Predictions of a model fitted to DFT for materials that may not exist (not simulated directly):

- cubic ZnTe(110) on top of orthorhombic YAlO3(100): ML-r2SCAN+rVV10 with HSE06 band edges valence band discontinuity ΔE_v (positive if higher in ZnTe) 3.25 eV
- cubic KBr(110) on top of rhombohedral KLaS2(10-11): ML-r2SCAN+rVV10 with HSE06 band edges valence band discontinuity ΔE_v (positive if higher in KBr) -1.30 eV
- Pm-3m KMgH3(100) on P-6m2 InSe(0001): ML-r2SCAN+rVV10 with HSE06 band edges valence band discontinuity ΔE_v (positive if higher in KMgH3) 0.81 eV
- tetragonal AlInP2(112) [zincblende (110)] on top of tetragonal ZnSnP2(101): ML-r2SCAN+rVV10 with HSE06 band edges valence band discontinuity ΔE_v (positive if higher in AlInP2) -0.45 eV
- trigonal Pr2O2S(01-11) on top of rhombohedral CaMgC2O6(10-11): ML-r2SCAN+rVV10 with HSE06 band edges (remark: 4f levels left out) valence band discontinuity ΔE_v (positive if higher in Pr2O2S) 2.19 eV
- cubic Gd3Ga5O12(110) on top of rhombohedral CuAlO2(01-12): ML-r2SCAN+rVV10 with HSE06 band edges (remark: 4f levels left out) valence band discontinuity ΔE_v (positive if higher in Gd3Ga5O12) -2.19 eV
- orthorhombic Rh2O3(100) on top of cubic CaO(100): ML-r2SCAN+rVV10 with HSE06 band edges valence band discontinuity ΔE_v (positive if higher in Rh2O3) 1.03 eV
- cubic NaCl(110) on top of rhombohedral GeSb2Te4(0001): ML-r2SCAN+rVV10 with HSE06 band edges valence band discontinuity ΔE_v (positive if higher in NaCl) -2.97 eV